Ni3Pb2Be13 in P-6m2, (11-22) surface plane by ML-GGA-PBEsol -> electron work function 4.42 eV
film of CaMg2 on ZnTe (001) by ML-r²SCAN -> interfacial energy -1.49 J/m2
PuNi2Si in P6_3/mmc by ML-r2SCAN+rVV10 -> formation energy per atom -0.57 eV atom⁻¹
Cs2RuO3 in Cmcm, Cs vacancy, in the growth that favours it most by ML-r2SCAN with HSE06 band edges (remark: further charges may be stable) -> defect formation energy E^f for a mid-gap Fermi level 0.51 eV
CoAl(110) on TiO2(110) (rutile structure) by ML-r2SCAN+rVV10 with HSE06 band edges -> n-SBH 0.36 eV
amorphous B38Fe57P5 by ML-r²SCAN (remark: a learned potential made the glass) -> mass density 6.72 g/cm³
Lu2Ag2Sb in P4/mbm, (201) surface plane by ML-RPBE -> ΔE_O (RPBE) -2.38 eV
LiPd3In4 in R-3m, (10-11) surface plane by ML-r²SCAN -> electron work function 3.88 eV